# Machine-learning estimates (not simulated directly)

With ML-r²SCAN+rVV10, we obtain for monolayer WSSe (S side down) on Zn(0001) a unrelaxed work of separation of 0.4 J/m². Calculations on 1L h-BN supported on V(100) with ML-r²SCAN+rVV10 yield a unrelaxed work of separation of 1.9 J/m². Calculations on 1L GaS supported on AuIn2(111) with ML-r²SCAN+rVV10 yield a unrelaxed work of separation of 0.3 J/m². Calculations on 1L GeSe supported on Cd(10-10) with ML-r²SCAN+rVV10 yield a unrelaxed work of separation of 0.5 J/m². Calculations on 1L PtS2 supported on Zn(10-10) with ML-r²SCAN+rVV10 yield a unrelaxed work of separation of 0.5 J/m². Calculations on 1L BiOI supported on NiSi2(110) with ML-r²SCAN+rVV10 yield a unrelaxed work of separation of 0.3 J/m². With ML-r²SCAN+rVV10, we obtain for monolayer antimonene on Hf(0001) a unrelaxed work of separation of 1.9 J/m². With ML-r²SCAN+rVV10, we obtain for 1L InSe supported on Ta2Se a unrelaxed work of separation of 0.3 J/m². With ML-r²SCAN+rVV10, we obtain for 1L PtS2 supported on WSi2(110) a unrelaxed work of separation of 1.4 J/m². With ML-r²SCAN+rVV10, we obtain for 1L BiOCl supported on Cu3Au(111) a unrelaxed work of separation of 0.4 J/m². Calculations on 1L BiOBr supported on Rh(100) with ML-r²SCAN+rVV10 yield a unrelaxed work of separation of 0.8 J/m². Calculations on 1L WSSe (Se side down) supported on Mg(10-10) with ML-r²SCAN+rVV10 yield a unrelaxed work of separation of 0.4 J/m². With ML-r²SCAN+rVV10, we obtain for 1L WSSe (Se side down) supported on Tl(10-10) a unrelaxed work of separation of 0.4 J/m². With ML-r²SCAN+rVV10, we obtain for 1L TiS3 supported on NbSe2 a unrelaxed work of separation of 0.3 J/m². Calculations on 1L Sb2Te3 supported on Sn(101) with ML-r²SCAN+rVV10 yield a unrelaxed work of separation of 0.4 J/m². Calculations on monolayer SnSe2 on TaN(100) with ML-r²SCAN+rVV10 yield a unrelaxed work of separation of 3.6 J/m². With ML-r²SCAN+rVV10, we obtain for 1L SnO supported on RuO2(110) a unrelaxed work of separation of 1.6 J/m². With ML-r²SCAN+rVV10, we obtain for 1L ZrNCl supported on Cd(0001) a unrelaxed work of separation of 0.4 J/m². With ML-r²SCAN+rVV10, we obtain for 1L WS2 supported on In(001) a unrelaxed work of separation of 0.4 J/m². Calculations on monolayer BiOBr on Sb(01-12) with ML-r²SCAN+rVV10 yield a unrelaxed work of separation of 0.3 J/m². With ML-r²SCAN+rVV10, we obtain for 1L MoSi2N4 supported on Ag(110) a unrelaxed work of separation of 0.4 J/m². With ML-r²SCAN+rVV10, we obtain for 1L GaS supported on NiSi2(110) a unrelaxed work of separation of 0.3 J/m². With ML-r²SCAN+rVV10, we obtain for 1L SnO supported on MoSi2(110) a unrelaxed work of separation of 1.3 J/m². Calculations on 1L BiOBr supported on NiTe2 with ML-r²SCAN+rVV10 yield a unrelaxed work of separation of 0.2 J/m².